Formula & Symmetry & Functional & Interband ε2 (2 eV) \\
\hline
AlFe$_{2}$CoNi$_{4}$Pt & Fdd2, No. 43 & ML-r²SCAN & 26.6 \\